Compound, Space group, Case, Method, Result
Ba5Fe8Sn8, I4/mmm, (001) surface, ML-r2SCAN+rVV10, specific surface energy 0.5 J m⁻²
AlCuAgPd8, P2/m, -, ML-r2SCAN, formation energy per atom -0.2 eV per atom